At the ML-r²SCAN+rVV10 with HSE06 band edges level, a BaCl2 (100) [Pnma]/InAs (100) [F-43m] junction shows a valence-band offset (BaCl2 minus InAs) of -3.48 eV.

At the ML-r²SCAN level, the (013) face of AuCdCeS3 (P21/m, no. 11) (from the bulk band edges) shows a VBM depth below vacuum of 4.53 eV.

At the ML-r²SCAN level, amorphous S65H19C16 at 2.053 g/cm³ (remark: a learned potential made the glass) shows a static dielectric constant ε_0 of 5.89.

At the ML-r²SCAN level, amorphous Si67Mg17Sr16 oxide (remark: a learned potential made the glass) shows a predicted E_gap (incl. tail states) of 4.39 eV.

According to ML-r²SCAN, Y2NbAu3O7 (P2/c) (remark: without LO-TO splitting) has a maximum zone-center phonon frequency (no LO-TO splitting) of 754 cm^-1.

According to ML-r²SCAN, Ni3Mo2N4 (P2/m) has an E_form of -0.23 eV per atom.

According to ML-HSE06 with spin–orbit coupling, a GaAs1−xPx (x = 0.0625)/In0.25Al0.5Ga0.25As0.0625P0.9375 heterostructure grown on GaAs(110) (remark: this method failed a lab check) has a conduction-band offset (In0.25Al0.5Ga0.25As0.0625P0.9375 minus GaAs0.9375P0.0625) of 0.13 eV.

According to ML-r²SCAN, CrFeBi4 (P2/m) has a modulus of elasticity in shear of 18.8 GPa.

At the ML-r²SCAN+rVV10 level, Ge5Ho2O13 (P-1, no. 2) shows an electron effective mass of 0.38 m_e.

At the ML-r²SCAN with hybrid band edges, after melting in r²SCAN level, amorphous Ti0.9Zn0.1O1.38N0.35 on InGaAs2 (remark: this method failed a lab check) shows a conduction-band offset ΔE_c (Ti0.9Zn0.1O1.38N0.35 minus InGaAs2) of 1.18 eV.

At the ML-r²SCAN+rVV10 level, H26N32O6 (P-1, no. 2) shows an electron effective mass of 20.3 m_e.

According to ML-r²SCAN+D4, Li3Re2 (I4/mmm, no. 139) has a modulus of elasticity in shear of 33.5 GPa.

According to ML-r²SCAN+rVV10, Ge4Mg3Sb8Zn (P-4, no. 81) has an E_form of -0.09 eV per atom.

At the ML model of a learned potential level, a-Si0.4Sr0.27Sc0.2Ti0.13O1.31N0.213 shows a density (d) of 3.51 g cm⁻³.

At the ML-PBEsol level, Al4B30N2Ta14V7 (P-6m2, no. 187) shows a K_0 of 280 GPa.

According to ML-DD-RSH-CAM, a missing N atom (v_N) in H19C7N3 (P-1, no. 2) (remark: further charges may be stable) has a (0/-1) thermodynamic transition level above the valence band edge of 6.23 eV.